Surrogate-model predictions

bulk hexagonal BN, complex of the Sn_B substitutional defect and one P atom in place of a host B atom at nearest-neighbour separation
functional: ML-HSE06
E_B (neutral): 1.33 eV

Si-I, interstitial vanadium adjacent to interstitial carbon
functional: ML-predicted hybrid DFT (HSE06)
complex binding energy (neutral pair from neutral constituents, positive if bound): 2.29 eV